Machine-learning estimates (not first-principles results).

Compound & Symmetry & System & Method & Remark & (-/0) charge transition level above the VBM [eV] \\
\hline
RaSi$_6$N$_8$ & Imm2, No. 44 & point defect C$_{\mathrm{N}}$ & ML-r²SCAN with HSE06 band edges & further charges may be stable & 1.7 \\
anti-Ruddlesden-Popper Ba$_4$Bi$_2$O & - & point defect Ni$_{\mathrm{Bi}}$ & ML-r²SCAN+rVV10 with HSE06 band edges & further charges may be stable & 0.5 \\
zinc oxide & P6$_3$mc, No. 186 & point defect Ga$_{\mathrm{O}}$ & ML-r²SCAN with HSE06 band edges & further charges may be stable & 2.5 \\
Ba$_2$SrAg$_3$Sb$_3$ & P6$_3$/mmc, No. 194 & point defect Sb$_{\mathrm{i}}$ & ML-r²SCAN+rVV10 with HSE06 band edges & further charges may be stable & 0.0 \\
SrAl$_2$Ge$_2$O$_8$ & C2/c, No. 15 & point defect Al$_{\mathrm{Ge}}$ & ML-HSE06 & further charges may be stable & 1.3 \\
V$_4$Rh$_5$As$_5$ & I$\bar{4}$, No. 82 & point defect Vac$_{\mathrm{As}}$ & ML-HSE06 & further charges may be stable & 0.8 \\
ScSbTe$_3$ & Pnma, No. 62 & point defect Mn$_{\mathrm{Sc}}$ & ML-r²SCAN+rVV10 with HSE06 band edges & further charges may be stable & 0.3 \\
Na$_4$SrSb$_2$ & R$\bar{3}$m, No. 166 & point defect V$_{\mathrm{Sb}}$ & ML-r²SCAN with HSE06 band edges & further charges may be stable & 1.7 \\
K$_2$MgS$_2$ & Ibam, No. 72 & point defect V$_{\mathrm{S}}$ & ML-r²SCAN+rVV10 with HSE06 band edges & further charges may be stable & 4.3 \\
CaSi(BO$_3$)$_2$ & R$\bar{3}$, No. 148 & point defect Li$_{\mathrm{Ca}}$ & ML-HSE06 & further charges may be stable & 0.9 \\
Ge3N4 & P31c & Nd on Ge's site & ML-r²SCAN with HSE06 band edges & further charges may be stable; 4f levels left out & 1.0 \\
Sr2Ti7O16 & R-3 & F on O's site & ML-r²SCAN with HSE06 band edges & further charges may be stable & 4.0 \\
SbAl3N4 & P-43m & N vacancy & ML-DD-RSH-CAM & further charges may be stable & 2.7 \\
Cs$_2$PdF$_6$ & Immm, No. 71 & point defect F$_{\mathrm{i}}$ & ML-HSE06 & further charges may be stable & 2.4 \\
SrCuTeF & P4/nmm, No. 129 & point defect N$_{\mathrm{Te}}$ & ML-r²SCAN with HSE06 band edges & further charges may be stable & 0.5 \\
ordered Hg$_{0.5}$Mg$_{0.5}$S & Pna2$_1$, No. 33 & point defect Hg$_{\mathrm{S}}$ & ML-r²SCAN with HSE06 band edges & further charges may be stable & 2.4 \\